Machine-learning estimates, not calculations

orthorhombic GeS (001) on top of trigonal Li$_2$CeP$_2$ (0001)
functional: ML-estimated r²SCAN+rVV10
work of interfacial separation: 0.34 J m-2

Pb(111) on SnO2(101) (rutile structure)
functional: ML-estimated r²SCAN+rVV10
remark: this method failed a lab check: a work of adhesion's change between two substrates
work of separation (WoS): 1.01 J m-2

3C-Ag (110) on top of orthorhombic K$_2$S$_3$ (100)
functional: ML-estimated r²SCAN+rVV10
remark: this method failed a lab check: work of separation
work of interfacial separation: 0.69 J m-2

hexagonal YCu$_5$ (11$\bar{2}$1) on top of hexagonal BeO (11$\bar{2}$0)
functional: ML-estimated r²SCAN+rVV10
remark: this method failed a lab check: work of separation
work of interfacial separation: 1 J m-2

body-centered cubic Mo (111) on top of cubic Fe (111)
functional: ML-estimated r²SCAN+rVV10
work of interfacial separation: 4.45 J m-2

C2/m Nb2Se(100) on P-31c Ti3O(10-10)
functional: ML-estimated r²SCAN+rVV10
work of interfacial separation: 2.5 J m-2

P4/mmm TiAlN2(001) [rock salt (100)] on I-42d AgAlTe2(103)
functional: ML-estimated r²SCAN+rVV10
remark: this method failed a lab check: work of separation
work of interfacial separation: 1.05 J m-2

P-6m2 WN(10-10) on Pbcm PbO(100)
functional: ML-estimated r²SCAN+rVV10
remark: this method failed a lab check: work of separation
work of interfacial separation: 0.5 J m-2

Fm-3m LaSb(100) on Fm-3m BaSe(100)
functional: ML-estimated r²SCAN+rVV10
remark: this method failed a lab check: work of separation
work of interfacial separation: 1 J m-2

tetragonal Sn (101) on top of orthorhombic Cu$_2$GeTe$_3$ (010)
functional: ML-estimated r²SCAN+rVV10
work of interfacial separation: 0.58 J m-2

tetragonal SrGa$_4$ (112) on top of cubic HfRu (110)
functional: ML-estimated r²SCAN+rVV10
work of interfacial separation: 2.68 J m-2

hexagonal AuSn (0001) on top of cubic TiRu (111)
functional: ML-estimated r²SCAN+rVV10
work of interfacial separation: 3.95 J m-2

orthorhombic CaTi$_2$O$_4$ (001) on top of cubic LaSb (100)
functional: ML-estimated r²SCAN+rVV10
work of interfacial separation: 1.68 J m-2

tetragonal ZnSnAs$_2$ (110) on top of orthorhombic BaZnF$_4$ (010)
functional: ML-estimated r²SCAN+rVV10
work of interfacial separation: 0.58 J m-2

β-Ta$_2$N (10$\bar{1}$0) on top of cubic ThN (100)
functional: ML-estimated r²SCAN+rVV10
work of interfacial separation: 4.37 J m-2

tetragonal FePt (101) on top of hexagonal Be (0001)
functional: ML-estimated r²SCAN+rVV10
work of interfacial separation: 4.09 J m-2

P63/mmc Dy(10-11) on R-3m PtCoO2(01-12)
functional: ML-estimated r²SCAN+rVV10
work of interfacial separation: 4.14 J m-2

Fm-3m KI(110) on Fm-3m HfO2(110)
functional: ML-estimated r²SCAN+rVV10
work of interfacial separation: 0.52 J m-2

bcc Cr (111) on top of rhombohedral MgPSe$_3$ (0001)
functional: ML-estimated r²SCAN+rVV10
remark: this method failed a lab check: work of separation
work of interfacial separation: 2.33 J m-2

tetragonal Co$_2$B (211) on top of hexagonal ScB$_2$ (11$\bar{2}$0)
functional: ML-estimated r²SCAN+rVV10
work of interfacial separation: 4.08 J m-2

D019 Ti$_3$Al (10$\bar{1}$0) on top of tetragonal Sn (100)
functional: ML-estimated r²SCAN+rVV10
work of interfacial separation: 2.92 J m-2

tetragonal Ti$_5$Si$_4$ (100) on top of tetragonal Sn (100)
functional: ML-estimated r²SCAN+rVV10
work of interfacial separation: 2.26 J m-2

interface between CuAu (101) and Si-terminated caesium chloride-type RuSi (111)
functional: ML-estimated r²SCAN+rVV10
remark: this method has passed no lab check, and failed one on pairs that react
work of separation (WoS): 2.74 J m-2

hexagonal AuSn (10$\bar{1}$0) on top of rhombohedral NiS (11$\bar{2}$0)
functional: ML-estimated r²SCAN+rVV10
work of interfacial separation: 1.26 J m-2

trigonal Ta$_2$C (10$\bar{1}$0) on top of rhombohedral B$_6$P (0001)
functional: ML-estimated r²SCAN+rVV10
remark: this method failed a lab check: work of separation
work of interfacial separation: 5.65 J m-2

TiSi$_2$ (010) (Cmcm) on top of tetragonal Cr$_5$B$_3$ (001)
functional: ML-estimated r²SCAN+rVV10
work of interfacial separation: 5.9 J m-2

P-43m Cu3NbS4(100) on I-42m Cu2ZnGeSe4(001)
functional: ML-estimated r²SCAN+rVV10
work of interfacial separation: 1.04 J m-2

high-temperature BaGeO$_3$ (001) on top of 4H-CdBr$_2$ (0001)
functional: ML-estimated r²SCAN+rVV10
work of interfacial separation: 0.27 J m-2

P-3m1 HfTe2(0001) on I-42d AgInS2(110)
functional: ML-estimated r²SCAN+rVV10
remark: this method failed a lab check: work of separation
work of interfacial separation: 0.25 J m-2

cubic ScSb (100) on top of orthorhombic Cr$_3$C$_2$ (100)
functional: ML-estimated r²SCAN+rVV10
work of interfacial separation: 2.68 J m-2

hexagonal WSe$_2$ (0001) on top of cubic BAs (110)
functional: ML-estimated r²SCAN+rVV10
work of interfacial separation: 0.33 J m-2

body-centered cubic Li (100) on top of cubic CoAl (100)
functional: ML-estimated r²SCAN+rVV10
work of interfacial separation: 2.86 J m-2